Compound & Functional & Remark & Result \\
\hline
R-3m MoB2(01-12) on Cmce CoGe2(201) & ML-r²SCAN+rVV10 & this method failed a lab check & ideal work of separation (W$_{sep}$) 3.1 J/m^2 \\
amorphous Ta51Pb36Hf13 oxide & ML-r²SCAN+rVV10 & a learned potential made the glass & density ρ 8.2 g/cm³ \\